Estimated by a model fitted to DFT

1. monoclinic ZrO2 (space group P21/c), single Sn atom replacing Zr in the first coordination shell of N at a site normally held by O: ML-HSE06 binding energy for E_F pinned at the host's own trapped hole's level 0.34 eV
2. wurtzite GaN, P on N's site next to interstitial Co: ML-HSE06 binding energy of the neutral pair 0.2 eV
3. rutile SnO2, Be substituting for Sn paired with a single Ti atom replacing Sn at nearest-neighbour distance: ML-HSE06 binding energy (Fermi level at the conduction band's bottom) 0.24 eV
4. monoclinic HfO2, Mg on Hf's site next to P on Hf's site: estimated HSE06 energy gain upon Mg_Hf(0) + P_Hf(+1) → Mg_Hf–P_Hf(+1) 0.98 eV
5. C (space group Fd-3m), Br on C's site next to P on C's site: estimated HSE06 binding energy for E_F pinned at mid-gap -0.97 eV
6. wurtzite AlN (space group P63mc), O on N's site next to interstitial Li: ML-predicted HSE06 binding energy (positive if they attract) (O_N(+1) + Li_i(+1) → O_N–Li_i(+2)) -0.7 eV
7. zinc-blende GaAs (space group F-43m), 1NN complex of a single Cu atom replacing Ga with the K-on-Ga substitution: ML-predicted HSE06 binding energy for Cu_Ga(-1) + K_Ga(0) → Cu_Ga–K_Ga(-1) 0.52 eV
8. α-quartz SiO2, substitutional Ga on the Si sublattice paired with Sc at a Si site: surrogate HSE06 binding energy of the neutral pair 0.8 eV
9. 2H-WSe2 (space group P63/mmc), first-neighbour pair formed by Cd on the W sublattice and Mn substituting for W: ML-predicted HSE06 complex binding energy, Cd_W(0) + Mn_W(+1) → Cd_W–Mn_W(+1) 0.37 eV
10. bulk 2H-WS2, In on W's site next to interstitial Co: ML-predicted HSE06 complex binding energy for total charge -1 1.01 eV
11. 4H-SiC, Cl on the Si sublattice next to substitutional F on the C site: surrogate HSE06 binding energy in the neutral charge state 3.84 eV
12. rutile GeO2 (space group P42/mnm), molybdenum in place of one germanium atom paired with tin in place of one germanium atom: ML-estimated HSE06 neutral binding energy 0.03 eV
13. diamond-cubic Ge, nearest-neighbor pair of substitutional Ni on the Ge sublattice and a Cl atom occupying a Ge site: surrogate HSE06 binding energy associated with Cl_Ge(+1) + Ni_Ge(-2) → Cl_Ge–Ni_Ge(-1) 1.59 eV
14. InGaZnO4 (space group P2/m), one Ta atom in place of a host Zn atom and the Zn vacancy on neighbouring sites, an ordered alloy: ML-HSE06 binding energy (positive if they attract) (Ta_Zn(+3) + v_Zn(-1) → Ta_Zn–v_Zn(+2)) 1.86 eV
15. α-Al2O3, As at a site normally held by Al and W at a site normally held by Al side by side: ML-predicted HSE06 defect-pair binding energy for As_Al(0) + W_Al(+1) → As_Al–W_Al(+1) 0.5 eV
16. zinc-blende ZnSe, Ta_Zn-Cl_i complex: ML-estimated HSE06 energy released by the reaction Ta_Zn(+1) + Cl_i(0) → Ta_Zn–Cl_i(+1) 0.41 eV
17. wurtzite BeO, Si on Be's site next to a vacancy of O: ML-estimated HSE06 pair binding energy at total charge -2 4.93 eV
18. silicon, interstitial Li immediately neighbouring the Ag_Si substitutional defect: estimated HSE06 energy released by the reaction Ag_Si(0) + Li_i(+1) → Ag_Si–Li_i(+1) 0.42 eV
19. A-type La2O3, Cl on O's site next to interstitial N: ML-predicted HSE06 binding energy (positive if they attract) (Cl_O(0) + N_i(-1) → Cl_O–N_i(-1)) 0.4 eV
20. β-Si3N4, Fe on the Si sublattice next to a single O atom replacing N: surrogate HSE06 binding energy (positive if they attract) (Fermi level at the conduction band's bottom) -1.12 eV
21. HfSiO4 (space group I41/amd), nearest-neighbour pair of Sn at a site normally held by Hf and As occupying one Hf site: ML-estimated HSE06 binding energy for all-neutral constituents 0.08 eV
22. cubic BN, iron atom at an interstitial site beside magnesium in place of one boron atom: surrogate HSE06 binding energy (positive if they attract) (Mg_B(-1) + Fe_i(0) → Mg_B–Fe_i(-1)) 0.68 eV
23. zinc-blende AlAs (space group F-43m), complex of a single Ca atom replacing Al and a single Si atom replacing Al at nearest-neighbour separation: ML-estimated HSE06 energy gain upon Ca_Al(0) + Si_Al(+1) → Ca_Al–Si_Al(+1) 0.25 eV
24. ceria (CeO2) (space group Fm-3m), cobalt interstitial beside zinc in place of one cerium atom: ML-HSE06 binding energy associated with Zn_Ce(-2) + Co_i(+2) → Zn_Ce–Co_i(0) 1.67 eV